Estimates for ideal, clean interfaces

estimated r2SCAN+rVV10 predicts that P63/mmc Pt2Si3(0001) on Pnma GeSe(100) (remark: this method failed a lab check: work of separation) has an interfacial work of separation of 1.12 J m-2. estimated r2SCAN+rVV10 gives Fm-3m Th(100) on P-3m1 La2O3(0001) (remark: this method failed a lab check: work of separation) an interfacial work of separation of 1.54 J m-2.